{"formula": "rhombohedral Ba4SrZnW2O12", "sg": "R-3", "xc": "ML-r2SCAN+U", "mean electron mass [electron masses]": 1.90}
{"formula": "amorphous SiTaLaON (12.4 at.% Si, 12.4 at.% Ta, 10.6 at.% La, 50.4 at.% O and 14.2 at.% N)", "xc": "an ML model of a learned potential", "density [g/cm³]": 5.87}
{"formula": "film of IrSr on a-ZrO2, with 4.5 O/nm² at the interface", "xc": "ML-r²SCAN", "remark": "a learned potential made the glass; this method failed a lab check", "effective work function [eV]": 3.59}
{"formula": "Pd5GaAl2", "sg": "I4/mmm", "case": "(110) surface", "xc": "ML-r²SCAN", "surface energy [J/m²]": 1.42}